Surrogate-model predictions

a P6₃/mmc GaS (0001)/Cmce KO (111) stack was studied in estimated r2SCAN+rVV10, where its ideal work of separation equals 0.3 J m-2.
Within estimated r2SCAN+rVV10, a Pm3̄m ThRh₃ (111)/R3̄ MnTiO₃ (0001) stack (remark: this method failed a lab check: work of separation) is found to have an ideal work of separation of 1.8 J m-2.
Within estimated r2SCAN+rVV10, a P6̄m2 NbN (101̄0)/P6₃/mmc YCuO₂ (112̄2) stack (remark: this method failed a lab check: work of separation) is found to have an ideal work of separation of 1.4 J m-2.
a P2₁3 RhSi (100)/Fm3̄m Ni (111) stack was studied in estimated r2SCAN+rVV10, where its ideal work of separation equals 3.7 J m-2.
a Pm3̄m Pd₃Sn (100)/Pnma SrZrO₃ (010) stack was studied in estimated r2SCAN+rVV10 (remark: this method failed a lab check: work of separation), where its ideal work of separation equals 1.7 J m-2.
Within estimated r2SCAN+rVV10, Ca (001) deposited on ZnGa₂O₄ (001) (remark: this method failed a lab check: a work of adhesion's change between two substrates) is found to have an ideal work of separation of 1.8 J m-2.
Within estimated r2SCAN+rVV10, a Pm3̄m TbHg (111)/Fddd BaAu₂P₄ (001) stack (remark: this method failed a lab check: work of separation) is found to have an ideal work of separation of 2.4 J m-2.
a P6₃/mmc Cr₂AlC (0001)/P3₁21 AlPO₄ (0001) stack was studied in estimated r2SCAN+rVV10 (remark: this method failed a lab check: work of separation), where its ideal work of separation equals 1.9 J m-2.
Within estimated r2SCAN+rVV10, an I4/mmm VNi₃ (001)/Fm3̄m CdO (100) stack (remark: this method failed a lab check: work of separation) is found to have an ideal work of separation of 3.7 J m-2.
Within estimated r2SCAN+rVV10, Fm-3m NaBr(110) on F-43m BeTe(110) is found to have an ideal work of separation of 0.6 J m-2.
Within estimated r2SCAN+rVV10, a F4̄3m ZnS (110)/Fm3̄m Na₂S (110) stack is found to have an ideal work of separation of 0.6 J m-2.
an I4/mmm VNi₃ (112)/I4₁/amd Sn (100) stack was studied in estimated r2SCAN+rVV10, where its ideal work of separation equals 2.9 J m-2.